Learned estimates of DFT results for materials that may not exist.

Q: What does ML-r²SCAN give for silver beryllium gallium sulfide (AgBeGaS3) (Cm)?
A: The electronic permittivity is 5.89.

Task: estimate the ML-r2SCAN+rVV10 result for silver cadmium gallium telluride (AgCd2GaTe4) (I-42m) (300 K).
Answer: isotopically pure lattice thermal conductivity 2.01 W/(m K)

Q: What does ML-r²SCAN give for K2TiSi6O15 (P1)?
A: The electron effective mass is 35 m_e.

Q: What does an ML model of a learned potential give for amorphous Ge32Si10Ga5Se36S17?
A: The density is 3.93 g/cm³.

Q: What does an ML model of a dielectric-dependent hybrid with spin–orbit coupling give for the β-AlGaO3/β-Ga2O3 heterojunction grown on β-Al0.5Ga1.5O3(001) (remark: this method failed a lab check)?
A: The hole barrier from the first layer into the second is -0.11 eV.

Task: estimate the ML model of a dielectric-dependent hybrid with spin–orbit coupling result for β-AlIn0.5Ga0.5O3/β-AlGaO3 on β-Al0.25In0.25Ga1.5O3(010) (remark: this method failed a lab check).
Answer: electron barrier from the first layer into the second 0.97 eV

Task: estimate the ML-r²SCAN result for glassy Zr58W23B10Mo9 (remark: a learned potential made the glass).
Answer: density 9.06 g/cm³

Q: What does ML-HSE give for Si on Al's site in Al2Se3 (P21/c) (remark: further charges may be stable)?
A: The transition level above valence band (0/-1) is 2.28 eV.